Approximate values: calculated results with some random noise added.

Within approximate r²SCAN, the energy on the substitutional site in the interior of Ge relative to the main interface site for a substitutional In impurity (Ge or Si site) at the Ge-on-Si(001) interface (1.69×10¹⁴ atoms/cm²) comes to about -0.1 eV.
Q: What is the approximate r²SCAN ΔE (substituting for Si in Si atomic layer 3, relative to the main interface site) for C incorporated on Ge or Si sites at the boundary between the Si₀.₇₅Ge₀.₂₅ layer and the underlying Si(110) (1.19×10¹⁴ atoms/cm²) (remark: the alloy is an ordered stand-in)? A: 0.05 eV.
The approximate r²SCAN functional places the relative energy when substituting for Ga in the first Al₀.₅Ga₀.₅As atomic layer (main interface site = 0) for Sn in place of Al or Ga at the interface of Al0.5Ga0.5As on GaAs(001) (1.56×10¹⁴ per cm²) at about -0.01 eV.
The entry for manganese sitting on aluminum or gallium sites where the Al₀.₅Ga₀.₅As layer meets the underlying GaAs(001) (1.56×10¹⁴ atoms/cm²) records the approximate r²SCAN E(Ga site, 4th atomic layer of GaAs) − E(main interface site) as about -0.04 eV.
For Mn_Al, Mn_Ga or Mn_In at the In₀.₅Al₀.₅As/In₀.₅Ga₀.₅As(001) interface (1.44×10¹⁴ atoms/cm²), the relative energy when substituting for Al in the first In₀.₅Al₀.₅As atomic layer (main interface site = 0) expected from approximate r²SCAN is about 0.10 eV.
For a substitutional Zn impurity (Ge or Si site) at the Ge-on-Si(001) interface (1.69×10¹⁴ atoms/cm²), we find the approximate r²SCAN substitutional impurity energy in the first atomic plane of germanium, referenced to the principal interfacial site to be 0.2 eV.
Approximate r²SCAN relative energy when substituting for Al in the first AlAs atomic layer (main interface site = 0) for beryllium sitting on aluminum or gallium sites where the AlAs layer meets the underlying GaAs(001) (1.56×10¹⁴ atoms/cm²): about 0.1 eV.
For Mg in place of Ge or Si at the interface of Si0.5Ge0.5 on Ge(001) (1.55×10¹⁴ per cm²) (remark: the alloy is an ordered stand-in), we find the approximate HSE06 energy on the substitutional site in the interior of Ge relative to the main interface site to be 0.0 eV.
The E(N site, bulk In₀.₂₅Ga₀.₇₅N) − E(main interface site) that approximate r²SCAN assigns to Sb in place of N at the interface of In0.25Ga0.75N on GaN(0001) (2.85×10¹⁴ per cm²) is 0.11 eV.
